We used a machine-learned model to estimate what the named method would give for every value below; these are not calculations or measurements. Some random noise has been added.

At the estimated HSE06 level, the pairwise binding energy for a single Pt interstitial adjacent to one H atom in place of a host Se atom in bulk 2H-WSe2 (remark: all defects neutral) is 2.31 eV.
For the pair binding energy of the nearest-neighbour configuration of interstitial F and a single Pt atom replacing Zr in Hf0.5Zr0.5O2 in hafnia's polar orthorhombic form, with Hf and Zr in alternate (001) planes (remark: all defects neutral), estimated HSE06 yields 1.2 eV.
Based on estimated HSE06, the pair binding strength (energy by which the neutral pair lies below its separate neutral constituents) for interstitial Pt and a single H atom replacing P side by side in zinc-blende GaP is estimated at 3.1 eV.
The estimated HSE06 value of the neutral-pair binding energy (positive when the pair is more stable than its separate neutral parts) for a single Pd atom replacing W and Cr on the W sublattice in adjacent positions in the monolayer WSe2 lattice is 1.30 eV.
